ML estimates (not calculations):

* amorphous 46In₂O₃·30.7SiO₂·23.4WO₃: ML-r²SCAN+rVV10 (remark: a learned potential made the glass) mass density 5.99 g/cc
* a-(SnO₂)₀.₈₁₇(Ga₂O₃)₀.₀₉₅(In₂O₃)₀.₀₈₉: ML-r²SCAN+rVV10 (remark: a learned potential made the glass) mass density 6.48 g/cc
* a-Ge₁₉As₂₅Te₁₂Se₄₄: ML-r²SCAN+rVV10 (remark: a learned potential made the glass) mass density 4.54 g/cc
* amorphous Si85N15 oxynitride with 30% N: ML-r²SCAN+rVV10 (remark: a learned potential made the glass) mass density 2.74 g/cc
* a-Si₀.₈₃Al₀.₁₇O₁.₀₁₈N₀.₅₉₈: ML-r²SCAN+rVV10 (remark: a learned potential made the glass) mass density 2.71 g/cc
* amorphous 58.6SiO₂·26.4GeO₂·8Al₂O₃·6.9B₂O₃: ML-r²SCAN+rVV10 (remark: a learned potential made the glass) mass density 2.60 g/cc
* a-Sb₅₂Te₁₈Se₃₀: ML-r²SCAN+rVV10 (remark: a learned potential made the glass) mass density 5.67 g/cc
* a-Ni₄₂Te₄₈S₁₀: ML-r²SCAN+rVV10 (remark: a learned potential made the glass) mass density 6.11 g/cc
* amorphous Nb70La15Mo8Sc7 oxide: ML-r²SCAN+rVV10 (remark: a learned potential made the glass) mass density 4.74 g/cc
* amorphous 55.1Al₂O₃·42.5HfO₂·2.4Ta₂O₅: ML-r²SCAN+rVV10 (remark: a learned potential made the glass) mass density 5.51 g/cc
* amorphous 68.6SiO₂·16.3Na₂O·15.1ZrO₂: ML-r²SCAN+rVV10 (remark: a learned potential made the glass) mass density 2.72 g/cc
* amorphous Zr25Se38Te37: ML-r²SCAN+rVV10 (remark: a learned potential made the glass) mass density 5.22 g/cc
* amorphous Hf33La31Sr25Nb11 oxide: ML-r²SCAN+rVV10 (remark: a learned potential made the glass) mass density 6.55 g/cc
* a-Hf₀.₈La₀.₂O₀.₉₉N₀.₆₀₇: ML-r²SCAN+rVV10 (remark: a learned potential made the glass) mass density 9.06 g/cc
* a-Al₀.₆₃Hf₀.₃₇O₀.₆₇₄N₀.₆₇₄: ML-r²SCAN+rVV10 (remark: a learned potential made the glass) mass density 6.17 g/cc
* a-Si₀.₇₄Ba₀.₂₆O₁.₂₆₅N₀.₃₁₆: ML-r²SCAN+rVV10 (remark: a learned potential made the glass) mass density 3.48 g/cc
* amorphous 49WO₃·29ZrO₂·15TiO₂·7GeO₂: ML-r²SCAN+rVV10 (remark: a learned potential made the glass) mass density 5.24 g/cc
* Co₆₀Ti₂₁Ta₁₄B₅ metallic glass: ML-DFT-r2SCAN (remark: a learned potential made the glass) mass density 9.45 g/cc
* amorphous Ge16S11Se73: ML-r²SCAN+rVV10 (remark: a learned potential made the glass) mass density 3.95 g/cc
* a-Ta₇₆N₂₄: ML-DFT-r2SCAN (remark: a learned potential made the glass) mass density 15.24 g/cc
* amorphous 46HfO₂·38ZrO₂·16BaO: ML-r²SCAN+rVV10 (remark: a learned potential made the glass) mass density 7.09 g/cc
* amorphous 82ZrO₂·12.4Ta₂O₅·5.6BaO: ML-r²SCAN+rVV10 (remark: a learned potential made the glass) mass density 6.13 g/cc
* amorphous 68.1HfO₂·17.8ZrO₂·4.7La₂O₃·9.4SiO₂: ML-r²SCAN+rVV10 (remark: a learned potential made the glass) mass density 7.87 g/cc
* Ti₄₆Zr₂₇W₂₇ metallic glass: ML-DFT-r2SCAN (remark: a learned potential made the glass) mass density 8.62 g/cc